According to ML-r2SCAN meta-GGA, Mg₂O₆RuZr [P-6] has a magnetic polarization J of 0.008 T.